- Cs2 O12 S3 Zn2 (space group P2₁2₁2₁): ML-r2SCAN predicted energy band gap 5.35 eV
- C8 Hf7 Si1 (space group Fm3̄m), interchange of one Si atom and one Hf atom, charge: 0: ML-r2SCAN site-exchange energy for two neighboring atoms 3.78 eV
- Ba3 Mn1 S9 U2 (011̄1) (space group P3̄m1): ML-r2SCAN+rVV10 ionization potential (IP) 4.43 eV
- Ba2NiPtP2 (space group P-6m2), Pt and Ni on each other's sites, charge: 0: ML-r2SCAN site-exchange energy for two neighboring atoms 0.03 eV
- As2 Ge1 O7 (space group P2₁/c): ML-r2SCANh ion-clamped dielectric constant 2.95
- Cu1 Gd1 K1 O3 (131) (space group C2/m), from the bulk band edges: ML-r2SCAN+U ionization potential (IP) 4.31 eV
- MgAl₂Se₄(0001) [R3̄m] on top of TiO₂(112) [I4₁/amd]: ML-r2SCAN+rVV10 (remark: this method failed a lab check) work of separation (WoS) 0.22 J m-2
- amorphous Si55Sc45 oxynitride with 9% N: ML-r2SCAN (remark: a learned potential made the glass) ΔEf -3.06 eV/atom
- Mn (elemental manganese) (space group P6₃/mmc), Te at infinite dilution: ML-r2SCAN E_sol relative to the pure solute element 0.43 eV
- BaGe5 (space group P6/mmm), (10-10) surface: ML-r2SCAN+rVV10 work function 2.80 eV
- ZnSiO3 (space group P21): ML-r2SCAN clamped-ion permittivity ε∞ computed with the r2SCAN functional 2.73
- Fe2 O18 Rh1 Sr9 Y3 (space group R3̄c): ML-r2SCAN+U (remark: without LO-TO splitting) highest-frequency Γ mode without LO–TO splitting 628 cm⁻¹